Crystal, Method, Remark, Result
amorphous Ta94Sc6 oxide, ML-r2SCAN+rVV10, a learned potential made the glass, formation energy per atom -3.07 eV atom⁻¹
double perovskite DyBa₂SbO₆, ML-r2SCAN, -, effective mass (holes) 2.27 m_0